However they are worded, all statements below give machine-learned estimates of the named method's results, not calculations or measurements. Some random noise has been added.

In this work, the complex binding energy (sum of the two neutral formation energies minus that of the neutral pair) for a defect pair in zinc-blende GaAs with an extra Co atom between lattice sites next to the Pd_i defect at the surrogate HSE06 level is 1.06 eV.
The surrogate HSE06 value of the defect-pair binding energy for one Sc atom in an interstitial position paired with one Bi atom in place of a host S atom at nearest-neighbour distance in bulk 2H-MoS2 (remark: all defects neutral) is 1.2 eV.
Turning to an extra vanadium atom between lattice sites at the boundary between Ge(111) and a film of TiGe2 (remark: an idealized interface), the surrogate r2SCAN segregation energy per atom (most stable interface position minus a position inside the semiconductor) amounts to -2.42 eV.
The value we adopt for the surrogate HSE06 binding energy (energy released when two neutral defects form a neutral pair) of the nearest-neighbour configuration of Co at an interstitial site and one vanadium atom in an interstitial position in bulk 2H-WS2 is about 1.34 eV.
For the nearest-neighbour pair of a single Se vacancy and a single Ti atom replacing Zn in ZnSe (F-43m) (remark: all defects neutral), the surrogate HSE06 pairwise binding energy is about 0.9 eV.
The surrogate HSE06 number for the pair binding energy of a single Ni atom replacing Ga and Hf at an interstitial site side by side in GaN (P63mc) (remark: all defects neutral) is 4.3 eV.
Surrogate HSE06 puts the binding energy (drop in energy from two distant neutral defects to one neutral pair) for the nearest-neighbour pair of Bi at a site normally held by Ge and a single Li atom replacing Ge in SiGe, ordered as zinc blende (the real alloy is random) at 2.1 eV.
Property: work of adhesion (energy per area to part the interface into relaxed surfaces, leaving the impurity where the energy is lower); system: the Au(111)/Ni2Si(210) (Co2Si structure) stack with 1.06 ML of B between the layers (remark: this method has passed no lab check, and failed one on pairs that react); surrogate r2SCAN+rVV10 value: about 1.91 J/m2.
Property: dopant segregation energy; system: a single Sc interstitial placed at the Ta-on-Ge(001) interface (remark: an idealized interface); surrogate r2SCAN value: -2.3 eV.
The defect-pair binding energy (all species neutral, positive for attraction) for N occupying one Ge site next to a single Nb interstitial in SiGe, ordered as zinc blende (the real alloy is random), according to surrogate HSE06, is 2.0 eV.
In the case of the nearest-neighbour pair of the Ag-on-Ca substitution and Cd substituting for Ca in CaF2, the neutral-pair binding energy from surrogate HSE06 is 1.0 eV.
The surrogate HSE06 total binding energy (fully separated minus clustered, neutral charge states throughout) for the vacancy-centred GaAlV cluster in silicon is about 2.5 eV.
For the Sb-on-Si substitution at the interface that SiGe(001) forms with Sr5Si3 (remark: an idealized interface), the dopant segregation energy (best interface site relative to the semiconductor interior, negative if the interface is preferred) expected from surrogate r2SCAN is -2.09 eV.
